ML estimates for materials that may not exist.

formula  space group  case  method  lattice thermal conductivity κ_L for 100 nm grains [W/(m K)]
Ba3VP3O  Pnma, #62  evaluated at temperature T = 300 K  ML-r2SCAN+rVV10  1.5
Sr2LuRuO6 double perovskite  -  evaluated at temperature T = 300 K  ML-r2SCAN meta-GGA  2.6
Nd2SiO4(CN2)  P-1, #2  evaluated at temperature T = 300 K  ML-r2SCAN meta-GGA  2.0
Na2CaZrSi2O7F2  P21/c  at 300 K  ML-r2SCAN meta-GGA  1.6
Li2AlH6  P21/c, #14  evaluated at temperature T = 300 K  ML-r2SCAN+U  3.6
Rb2KMg2F7  I4/mmm, #139  evaluated at temperature T = 300 K  ML-r2SCAN meta-GGA  2.4
Zr3Hg4Ge6Se13S3  Pbam, #55  evaluated at temperature T = 300 K  ML-r2SCAN+rVV10  0.6
Na2HgTeS  P3m1, #156  evaluated at temperature T = 300 K  ML-r2SCAN+rVV10  0.7
CaB12C2  Imma  at 300 K  ML-r2SCAN meta-GGA  21
GaNdO3  C2/m, #12  evaluated at temperature T = 300 K  ML-r2SCAN meta-GGA  3.3
Sr5PbB2N4  I4/mmm  at 300 K  ML-r2SCAN meta-GGA  2.0
CuRuSe2  P-4m2  at 300 K  ML-r2SCAN+rVV10  3.9
Bi6MgO7(PO4)2  C2, #5  evaluated at temperature T = 300 K  ML-r2SCAN meta-GGA  0.9
CuPtO3  Cmcm, #63  evaluated at temperature T = 300 K  ML-r2SCAN meta-GGA  17
Al10As3P3S6  P21/c  at 300 K  ML-r2SCAN+rVV10  8
TeS2  C2  at 300 K  ML-r2SCAN+rVV10  1.7
Re3MoSe6S2  P3m1, #156  evaluated at temperature T = 300 K  ML-r2SCAN+rVV10  13
HgZn2PdO4  P2/m, #10  evaluated at temperature T = 300 K  ML-r2SCAN meta-GGA  8
AgCaZnF6  C2/c, #15  evaluated at temperature T = 300 K  ML-r2SCAN meta-GGA  1.9
Mg5Se4Te  P4/m, #83  evaluated at temperature T = 300 K  ML-r2SCAN meta-GGA  2.2
VNiAg2Ge3O10  P-1  at 300 K  ML-r2SCAN+U  1.7
K3Rb5NaNbTe10  P-1, #2  evaluated at temperature T = 300 K  ML-r2SCAN meta-GGA  0.33
molybdenum oxytrifluoride (MoOF3)  Cm, #8  evaluated at temperature T = 300 K  ML-r2SCAN+U+rVV10  4.0
HgCd3S4  Pmn21, #31  evaluated at temperature T = 300 K  ML-r2SCAN meta-GGA  1.1